{"compound": "NaBa4Ge2ON5", "space_group": "P-1", "system": "(010) slab", "method": "ML-r2SCAN+U", "ionization energy [eV]": 2.18}
{"compound": "CaAs2Se2F4", "space_group": "I4/mmm", "system": "(301) surface", "method": "ML-r2SCAN", "ionization energy [eV]": 5.42}
{"compound": "Mg4V3O7", "space_group": "R-3", "system": "(11-23) slab", "method": "ML-r2SCAN", "ionization energy [eV]": 1.96}
{"compound": "C17H18N2O", "space_group": "P21", "system": "(102) slab", "method": "ML-r2SCAN", "ionization energy [eV]": 5.28}
{"compound": "SrBiGaTiO6", "space_group": "Pm", "system": "(012) slab", "method": "ML-r2SCAN+rVV10", "ionization energy [eV]": 6.03}
{"compound": "BaF2", "space_group": "Pnma", "system": "(011) slab", "method": "ML-r2SCAN", "ionization energy [eV]": 7.49}
{"compound": "LiCaGaN2", "space_group": "P21/c", "system": "(102) slab", "method": "ML-r2SCAN", "ionization energy [eV]": 3.40}
{"compound": "CaInF5", "space_group": "C2/c", "system": "(101) slab", "method": "ML-r2SCAN+rVV10", "ionization energy [eV]": 8.70}
{"compound": "fergusonite ErNbO4", "system": "(31-1) slab", "method": "ML-r2SCAN", "remark": "4f levels left out", "ionization energy [eV]": 7.26}
{"compound": "Ag2HgO2", "space_group": "P43212", "system": "(001) slab", "method": "ML-r2SCAN", "ionization energy [eV]": 5.40}
{"compound": "GeTiO4", "space_group": "C2/m", "system": "(001) slab", "method": "ML-r2SCAN+U", "ionization energy [eV]": 7.45}
{"compound": "BaNb2Si4O14", "space_group": "Cmm2", "system": "(111) slab", "method": "ML-r2SCAN", "ionization energy [eV]": 6.48}